Predictions of a model fitted to DFT for real and hypothetical materials.

Compound  Space group  Method  Imaginary part of the dielectric constant due to interband transitions at 0.5 eV
Ta₂Ti₂Nb₆Re₅Os₅  P4/mmm, tetragonal  ML-DFT-r2SCAN  42
LaRhSi  Pnma, orthorhombic  ML-DFT-r2SCAN  47
RhPt6Ga  P4/mmm  ML-DFT-r2SCAN  111
SrLa₄In₅  P4/mmm, tetragonal  ML-DFT-r2SCAN  33